Surrogate-model predictions

[surrogate HSE06 hybrid DFT] HfO4Zr [#7], boron-yttrium pair (BHf–YZr), an ordered alloy: binding energy (positive = bound) for B(Hf)^• + Y(Zr)^× -> (B(Hf)-Y(Zr))^• = 1.36 eV
[ML-estimated HSE06 hybrid DFT] HfO2 [#29], sodium-tantalum pair (NaHf–TaHf) (remark: shallow levels aren't counted): (6−/8−) thermodynamic transition level above the valence band edge = 5.91 eV
[ML-estimated r2SCAN meta-GGA] 4H-CSi, V(Si)-mediated Cr(Si) diffusion, q = 0: migration barrier = 5.29 eV
[ML-predicted HSE06 hybrid DFT] low quartz (O2Si), zirconium-carbon pair (Zr(Si)–C(i)) (remark: shallow levels aren't counted): (2+/+) thermodynamic transition level above the valence band edge = 2.13 eV
[ML-estimated HSE06 hybrid DFT] Si2N2O [Cmc21], Nb on Si's site next to S on N's site (remark: shallow levels aren't counted): (2+/+) thermodynamic transition level above the valence band edge = 2.16 eV
[estimated HSE06 hybrid DFT] zinc-blende GaAs [F-43m], S on As's site next to Y on Ga's site: binding energy (positive = bound) for EF at the CBM = 0.33 eV
[ML-estimated HSE06 hybrid DFT] A-type La2O3, lithium-zirconium pair (LiLa–ZrLa): binding energy (positive = bound) for neutral pair from neutral constituents = 3.83 eV
[ML-estimated HSE06 hybrid DFT] zinc-blende SiGe [F-43m], Be on Si's site next to Zn on Ge's site, an ordered alloy (remark: shallow levels aren't counted): (−/2−) thermodynamic transition level above the valence band edge = 0.15 eV